{"formula": "AuY3S6", "sg": "P21/m, no. 11", "case": "(30-1) facet", "xc": "ML-DFT (r2SCAN)", "occupied surface-state level above the bulk VBM [eV]": 0.287}
{"formula": "Lu2GeO4(CO3)", "sg": "P-1, no. 2", "case": "(001) facet", "xc": "ML-DFT (r2SCAN)", "occupied surface-state level above the bulk VBM [eV]": 0.313}
{"formula": "In2CuFeO6", "sg": "P21/c, no. 14", "case": "(010) facet", "xc": "ML-r2SCAN+U", "occupied surface-state level above the bulk VBM [eV]": 0.238}
{"formula": "Ba7Sn3Te2O8", "sg": "Pmmn, no. 59", "case": "(111) facet", "xc": "ML-r2SCAN+rVV10", "occupied surface-state level above the bulk VBM [eV]": 0.229}